Source of all values: a machine-learned model estimating the named method's output, not calculations or measurements. Some random noise has been added.

The ML-estimated HSE value of the Eb (neutral pair from neutral constituents, positive = bound) for the C_Ge–Ag_Ge pair in zinc-blende SiGe (modeled as an ordered alloy) is 0.1 eV.
The ML-estimated HSE functional places the binding energy of the complex (neutral defects, isolated defects minus complex) for Hf on Si's site next to Zn on Si's site in diamond cubic Si (Fd-3m) at 1.19 eV.
Question: For Co_i-H_O in bixbyite indium oxide, what is the Eb (> 0 is attractive) for neutral defects in ML-estimated HSE? Answer: 1.5 eV.
Going by ML-estimated r²SCAN+rVV10, the relaxed work of separation for a film of Ru(0001) on HfO$_2$(001) (baddeleyite type) with B at an areal density of 2.5 nm^-2 at the interface (remark: this method failed a lab check: a work of adhesion's change between two substrates) should be 2.0 J/m^2.
ML-estimated r²SCAN predicts the best-site segregation energy (interface minus semiconductor interior) for Mo$_2$C (ζ-Fe2N type) on SiGe(001) with one Zn atom in place of a host Si atom at the interface (remark: an idealized interface) to be -1.0 eV.
This section concerns the C interstitial trapped by a vacancy whose nearest neighbours include one C in diamond-cubic Ge (remark: all defects neutral), whose incremental interstitial binding energy in ML-estimated HSE is 3.3 eV.
Estimated interfacial dopant segregation energy for a single Ag interstitial at the buried interface of Er$_5$Si$_3$-covered Ge(111) (remark: an idealized interface) (ML-estimated r²SCAN): -2.4 eV.
The value we adopt for the ML-estimated r²SCAN best-site segregation energy of an interface between Hf$_2$Ga$_3$ (relaxed from COD 1522706) and Ge(111) containing the B interstitial (remark: an idealized interface) is -3.31 eV.
Entry for monolayer MoTe$_2$ with an extra Li atom on the monolayer sitting right next to an added vanadium atom on top of the layer: ML-estimated HSE binding energy (neutral pair relative to its separate neutral parts, positive if bound) = 1.2 eV.
ML-estimated HSE | Ru at an interstitial site adjacent to Br substituting for As in zincblende BAs | pair binding energy (neutral defects, isolated defects minus complex) | 1.2 eV
Note on N on the Si sublattice in the interfacial region of CoSi$_2$/Si(110) (remark: an idealized interface): interface segregation energy (lowest-energy interface site minus semiconductor bulk site) with ML-estimated r²SCAN is -1.1 eV.
Within ML-estimated HSE, the binding energy Eb for neutral pair from neutral constituents (energy released on pairing) for the complex formed by an As atom occupying a Ti lattice site and vanadium in an interstitial position in tetragonal SrTiO3 (I4/mcm) comes to 1.6 eV.
Result for Ti(0001) on β-YF3-structured YF$_3$(001) with N at 3.4 atoms per nm² trapped beneath the film (remark: this method failed a lab check: a work of adhesion's change between two substrates), ML-estimated r²SCAN+rVV10 level, work of separation after relaxation: 1.32 J/m^2.
For a system consisting of the Mn_{Si}–C_{i} center in Si-I, the ML-estimated HSE binding energy (neutral defects, isolated defects minus complex) is 2.3 eV.
